Surrogate-model predictions

At the ML-predicted HSE06 level, Be on Al's site next to Li on Al's site in α-Al2O3 (remark: shallow levels aren't counted) shows a transition level for +1/0 relative to the VBM of 0.87 eV. According to ML-estimated HSE06, Be replacing a Hf atom paired with a Ta atom occupying a Hf site in polar orthorhombic HfO2 (remark: shallow levels aren't counted) has a E(+2/+1) − E_VBM of 0.74 eV. At the ML-HSE06 level, one Na atom in place of a host Hf atom and F on the O sublattice on neighbouring sites in HfZrO4 in Pc (an ordered alloy) (remark: shallow levels aren't counted) shows a thermodynamic +2/+1 level above the valence band of 0.5 eV. According to estimated HSE06, the Cu interstitial directly beside Li at an interstitial site in monoclinic ZrO2 (remark: shallow levels aren't counted) has a +2/0 ionization level above the VBM of 4.34 eV.